1. K3GaS3 (potassium gallium sulfide) (space group C2/c): ML-HSE06 predicted band gap E_g 3.86 eV
2. OsBr4 (osmium bromide) (space group Pbca): ML-HSE06 predicted band gap E_g 1.28 eV
3. Rb3La3CeO8 (space group R-3m): ML-HSE06 predicted band gap E_g 4.25 eV
4. K6Ag9SbPdF12 (space group Cmmm): ML-HSE06 predicted band gap E_g 0.26 eV
5. IrPdTe3 (iridium palladium telluride) (space group I4): ML-HSE06 predicted band gap E_g 0.00 eV
6. Ca3ZnTe4 (calcium zinc telluride) (space group P-43m): ML-HSE06 predicted band gap E_g 2.80 eV
7. HfSc6Se4 (hafnium scandium selenide) (space group P-3m1): ML-HSE06 predicted band gap E_g 0.00 eV
8. MnFePO (space group P4/nmm): ML-HSE06 predicted band gap E_g 0.00 eV
9. Gd4Cu2Si2Ni2GeSb (space group P4mm): ML-HSE06 predicted band gap E_g 0.00 eV
10. AlH15Pt8SN4O6 (space group P-1): ML-HSE06 predicted band gap E_g 1.22 eV
11. Be3AlAsBi3 (space group Pmn2_1): ML-HSEsol predicted band gap E_g 0.00 eV
12. Be2ScDyCs2Se6 (space group Cmcm): ML-GW (G₀W₀@r2SCAN) (remark: 4f levels left out) predicted band gap E_g 3.43 eV